To the reader: each result here is what a machine-learned model estimates the named functional would give, not a calculation or measurement. Some random noise has been added.

For reference, the estimated r2SCAN work of separation for the Sn(100)/PtSi(111) (MnP structure) interface with O at an areal density of 3.8 nm^-2 (remark: not checked against measurements) is about 1.2 J/m².
Our estimated r2SCAN estimate of the segregation energy per dopant atom for one Co atom in an interstitial position at the buried interface of amorphous PrYO3-covered Ge(001) (remark: an idealized interface; a learned potential made the glass) is -0.5 eV.
For V(110) on TiO2(100) (rutile structure) with O at 1/4 monolayer coverage between them (remark: not checked against measurements), we find the estimated r2SCAN relaxed work of adhesion to be 2.4 J/m².
Note on interstitial Cr at the Sn (white tin)/Si(001) interface (remark: an idealized interface): interfacial segregation energy (energy at the preferred interface site, taking the semiconductor interior as zero) with estimated r2SCAN is -0.1 eV.
Estimated interface segregation energy (referenced to the dopant inside the semiconductor, negative if the best interface site attracts it) for the Ge_Si substitutional defect at the boundary between Si(001) and a film of amorphous In0.9P0.1O1.6 (remark: an idealized interface; a learned potential made the glass) (estimated r2SCAN): -0.15 eV.
Density functional theory with estimated r2SCAN puts the work of separation for the In(101)/Mo-ended SrMoO3(001) (cubic perovskite structure) stack with B at 14.0 atoms per nm² between the layers (remark: not checked against measurements) at 0.8 J/m2.
When an interstitial Nb atom directly beside H occupying one Ge site in SiGe (F-43m) (remark: all defects neutral) is treated with estimated HSE06, the pair binding energy is 2.6 eV.
Based on estimated HSE06, the binding energy (energy released when two neutral defects form a neutral pair) for a complex of Ca at a site normally held by Te and an extra Nb atom on the monolayer at nearest-neighbour separation in monolayer MoTe2 is estimated at about 0.62 eV.
Method: estimated HSE06; property: association energy (energy released on pairing, with all species neutral); structure: interstitial Nb paired with La on a host lattice site at nearest-neighbour distance in Si; value: 2.5 eV.
Evaluating the solute segregation energy (energy with the dopant at its preferred interface site less that with it in the semiconductor) for an interface between ZrGe and Ge(001) containing an interstitial Ti atom (remark: an idealized interface) with estimated r2SCAN gives -2.5 eV.
